ML-r²SCAN with hybrid band edges predicts that the a-Sc0.8Si0.2O1.6/Si insulator-semiconductor interface (remark: a learned potential made the glass; this method failed a lab check) has a conduction band offset (insulator minus the semiconductor) of 1.81 eV.
ML-DFT-r2SCAN gives the interface between crystalline V3Cd and a-HfO2, with 7 interfacial O atoms per nm² (remark: a learned potential made the glass; this method failed a lab check) a Φm,eff of 3.91 eV.